* CoAu on ZrO2: ML-DFT (r2SCAN) (remark: a learned potential made the glass; this method failed a lab check) effective work function (EWF) 4.7 eV
* Y2SiO5(001)/Ga(010) interface: ML-r²SCAN+rVV10 (remark: this method failed a lab check) ideal work of separation (W_sep) 0.9 J/m²
* Te3FeGa2 [#99]: ML-DFT (r2SCAN) estimated electronic band gap 0.1 eV
* BaAlTaO5 [Cc]: ML-DFT (r2SCAN) conduction-band effective mass 1.5 mₑ
* AlPO4(10−12)/Ru(0001) interface: ML-r²SCAN+rVV10 (remark: this method failed a lab check) ideal work of separation (W_sep) 1.0 J/m²
* stack with a mixed oxide of gadolinium (50%) and thulium (50%) between amorphous SiO2 and amorphous HfO2 at a coverage of 10.9×10¹⁴ cations/cm²: ML-DFT (r2SCAN) (remark: a learned potential made the glass; this method failed a lab check; the HfO2 is largely crystalline) V_th shift -0.35 V
* Tl4Zn3Cu3F16 [#12]: ML-r²SCAN+U hole effective mass 6 mₑ
* WIr3/BeTe(001) contact: ML-DFT (r2SCAN) areal energy density of the interface 1.7 J/m²
* La4Zn3NiTeO12 [#5]: ML-r²SCAN+U (remark: without LO-TO splitting) highest optical phonon frequency at Γ 655 cm-1
* In0.4375Ga0.5625As0.8125P0.1875/Al0.1875Ga0.8125As on GaAs(001): ML-HSE06 + spin-orbit coupling (remark: this method failed a lab check) conduction-band edge of Al0.1875Ga0.8125As above that of In0.4375Ga0.5625As0.8125P0.1875 0.4 eV
* Ti2SeO3 [Pmn21]: ML-r²SCAN+rVV10 hole effective mass 0.6 mₑ
* InAs/InxAl1−xSb (x = 0.4375), strained to InAs0.8Sb0.2 (001): ML-HSE06 + spin-orbit coupling (remark: this method failed a lab check) conduction-band edge of In0.4375Al0.5625Sb above that of InAs 1.4 eV